Cr3Pd12Mn in P4/mmm, (114) surface by ML-DFT (r2SCAN) → E_ads(H) from r2SCAN -0.63 eV